Estimates, from a fitted model

# ML-estimated band gap [eV]; ML-estimated volume per atom [Å³]; ML-estimated total thermal conductivity [W m⁻¹ K⁻¹]; ML-estimated Debye temperature [K]; ML-estimated formation enthalpy [eV/atom]
Zr<sub>0.08</sub>Te<sub>0.05</sub>Pb<sub>0.95</sub>Se<sub>0.92</sub> | 0.31, 28.8, 0.89, 175, -0.56
Li<sub>2</sub>TeSe<sub>0.3</sub>S<sub>2.7</sub> | 1.93, 20.9, 1.18, 263, -0.75
AgKGeS<sub>3</sub> | 2.55, 24.8, 0.56, 206, -0.71
KLaTe<sub>2</sub>O<sub>8</sub> (I4<sub>1</sub>/a) | 3.72, 14.86, 2.63, 327, -1.94
Cs2CuI2Cl2 | 1.70, 37.3, 0.481, 112, -1.43
La<sub>0.75</sub>Sm<sub>0.25</sub>GeSbO<sub>6</sub> | 4.57, 13.13, 4.77, 448, -2.46
Pb<sub>2</sub>Sr<sub>5</sub>N<sub>6</sub> | 0.72, 19.53, 2.33, 280, -0.57
GaSi<sub>0.96</sub>Sb<sub>0.04</sub> | 1.00, 19.64, 6.8, 369, -0.05
Cs2SrGe3Te8 | 1.00, 37.9, 0.449, 128, -0.66
Zn<sub>7</sub>Na<sub>6</sub>Si<sub>5</sub>S<sub>20</sub> | 3.72, 21.7, 1.47, 291, -1.11
Na6V3.34Nb0.66S22 | 1.59, 22.4, 1.33, 242, -0.84
Ni<sub>0.1</sub>Ru<sub>0.9</sub>S<sub>1.9</sub> | 1.11, 14.80, 12.0, 508, -0.65
Sn<sub>3</sub>FeK<sub>3</sub>B<sub>3</sub>Se<sub>13</sub> | 1.71, 26.9, 0.82, 173, -0.59
Li<sub>2</sub>C<sub>0.8</sub>P<sub>0.2</sub>O<sub>3</sub> | 7.22, 9.91, 2.30, 547, -2.23
DyFe0.7Al0.3O3 | 2.21, 11.39, 3.70, 491, -3.07
AgMg<sub>2</sub>Se<sub>4</sub>Tb | 1.98, 24.6, 1.14, 225, -1.42